All results below come from a machine-learned surrogate that estimates what the named method would give; none is a calculation or measurement. Some random noise has been added.

The ML-r²SCAN dopant segregation energy for substitutional Se on the Si site at the interface that Si(110) forms with Ga (remark: an idealized interface) is -2.3 eV.
In the case of the Cu interstitial at the interface of Si(111) with an overlayer of Pb (fcc) (remark: an idealized interface), the segregation energy from ML-r²SCAN is -1.5 eV.
ML-r²SCAN | Bi on a host lattice site sitting between the YIn film and the Si(111) surface (remark: an idealized interface) | segregation energy (dopant energy at the best interface site minus that inside the semiconductor) | -1.61 eV
Here the dopant segregation energy (positive if the dopant prefers the semiconductor interior to every interface site) for substitutional Ga on the Ge site in the interfacial region of ZrSi2/Ge(110) (remark: an idealized interface) is given by ML-r²SCAN as about -0.4 eV.
